ML estimates for possibly hypothetical materials (not calculations)

Calculations on La4Zr3O12 in P-1 with ML-r²SCAN yield an optical permittivity ε_opt of 4.32.
Calculations on reedmergnerite (NaSi3BO8) with ML-HSE yield an optical permittivity ε_opt of 2.39.
Calculations on Ba3Al6Si2O16 in P1, #1 with ML-r²SCAN yield an optical permittivity ε_opt of 2.72.
Calculations on K14Na2CaMg7Mn8F48 in P1, #1 with ML-HSE06, on the structure from r2SCAN+U yield an optical permittivity ε_opt of 2.05.
With ML-r2SCAN and r2SCAN+rVV10, we obtain for NH4TlGe2Cl6 in P21, #4 an optical permittivity ε_opt of 3.59.
With ML-r²SCAN, we obtain for ordered RbZn0.125Hg0.875As in P6222, #180 an optical permittivity ε_opt of 8.3.
Calculations on the mercury sulfide HgS in Pmn21, #31 with ML-HSE yield an optical permittivity ε_opt of 7.38.
Calculations on AlSiCAs in Pmn21, #31 with ML-r²SCAN yield an electronic contribution to the dielectric constant from r2SCAN of 8.5.
With ML-r²SCAN, we obtain for CsRbC2 in Pnma an optical permittivity ε_opt of 2.79.
With ML-HSE, we obtain for Sr4GaMoO8 in Cmmm an optical permittivity ε_opt of 4.04.
Calculations on double perovskite NaBa2ReO6 with ML-HSE yield an optical permittivity ε_opt of 3.97.
With ML-HSE, we obtain for the calcium zirconium oxide Ca6ZrO8 in Fm-3m, #225 an optical permittivity ε_opt of 3.25.
Calculations on the barium nickel niobium oxide Ba4Ni3NbO12 in P1, #1 with ML-r2SCAN+U and PBEsol+U yield an optical permittivity ε_opt of 7.26.
Calculations on the calcium zirconium lead oxide Ca2Zr6PbO15 in Pnma, #62 with ML-r2SCANh yield an optical permittivity ε_opt of 4.52.
Calculations on Zn2Sb2O7 in Imma, #74 with ML-r²SCAN yield an optical permittivity ε_opt of 4.04.
With ML-r²SCAN, we obtain for ordered MgSe0.5S0.5 in P-4m2, #115 an optical permittivity ε_opt of 4.02.
With ML-r²SCAN, we obtain for CrC6F5 in C2/c, #15 an electronic contribution to the dielectric constant from r2SCAN of 2.87.
Calculations on Li4Cu2AlSi2BS10 in P2221, #17 with ML-r²SCAN yield an electronic contribution to the dielectric constant from r2SCAN of 5.00.
Calculations on the platinum hafnium oxide PtHfO4 in Pmn21, #31 with ML-HSE yield an optical permittivity ε_opt of 5.75.
With ML-r²SCAN, we obtain for Al6NP5 in C2, #5 an electronic contribution to the dielectric constant from r2SCAN of 7.35.
Calculations on Ca5Hf2Ti3Si6W4O30 in R3m, #160 with ML-r2SCAN+U and HSE06 yield an optical permittivity ε_opt of 4.30.
Calculations on C13H17NO3SSe2 in P-1, #2 with ML-r²SCAN yield an optical permittivity ε_opt of 3.13.
Calculations on the strontium silver sulfide SrAg2S2 in Pnma, #62 with ML-r²SCAN yield an optical permittivity ε_opt of 6.80.
Calculations on the strontium hafnium nitride Sr7HfN6 in Pbcn, #60 with ML-r²SCAN yield an electronic contribution to the dielectric constant from r2SCAN of 5.72.
Calculations on the radium calcium gallium oxide RaCaGa4O8 in P-31m, #162 with ML-HSE yield an optical permittivity ε_opt of 3.20.
Calculations on Mg2BiO2(BO3) in Pbam, #55 with ML-r2SCAN+U and HSE06 yield an optical permittivity ε_opt of 3.68.
Calculations on GeF2 in Pnma, #62 with ML-r²SCAN yield an electronic contribution to the dielectric constant from r2SCAN of 3.04.
With ML-r²SCAN, we obtain for Ca3La2Y3Se6S6 in P-1 an electronic contribution to the dielectric constant from r2SCAN of 6.13.
Calculations on Mg2NI in P63/mmc, #194 with ML-r²SCAN yield an electronic contribution to the dielectric constant from r2SCAN of 5.52.
Calculations on the barium yttrium tantalum sulfide Ba2YTaS6 in I4/m, #87 with ML-r²SCAN yield an optical permittivity ε_opt of 7.85.
Calculations on InGeS3 in P-31m, #162 with ML-r2SCAN and r2SCAN+rVV10 yield an optical permittivity ε_opt of 6.64.
Calculations on SrTb2Ti3O10 in Cmcm with ML-r²SCAN yield an optical permittivity ε_opt of 4.93.